ML estimates for real and hypothetical materials.

## IrMo4Mg2SrO18 (C2)
ML-hybrid DFT (HSE06) results
heat of formation: -1.94 eV/atom

## a-HfO2–P2O5 (70.1 mol% HfO2, 29.9 mol% P2O5)
ML-DFT (r2SCAN) results
remark: a learned potential made the glass
εs: 9.4